Formula & Symmetry & Theory & Square root of the mean-square Fermi velocity [×10⁵ m/s] \\
\hline
Ag10Zn4Ba9 & P4/mcc, no. 124 & ML-r²SCAN & 3.28 \\
Zn4Zr3Ge4 & Immm, no. 71 & ML-r²SCAN & 4.69 \\
Ba2RhAs & Amm2 & ML-r2SCAN+rVV10 & 3.20 \\
Au11Rh3Sn12Mg7Hf & P-3m1, no. 164 & ML-r²SCAN & 6.45 \\
InPdP4 & P2_1/c, no. 14 & ML-r²SCAN & 4.27 \\
In3ZnCa & I4mm, no. 107 & ML-r²SCAN & 11.2 \\
LiEuYS3 & C2/m & ML-r²SCAN & 1.29 \\
ZnNi3Mg4 & P4/mmm, no. 123 & ML-r²SCAN & 6.58 \\
IrTiAs & I4/mmm, no. 139 & ML-r²SCAN & 3.79 \\
Rh2PtIn6 & P-3m1 & ML-r²SCAN & 8.5 \\
Bi7Cu2Sr2Te3 & P-6m2, no. 187 & ML-r2SCAN+rVV10 & 6.41 \\
Ga4LaCa5 & P4/mmm, no. 123 & ML-r²SCAN & 5.79 \\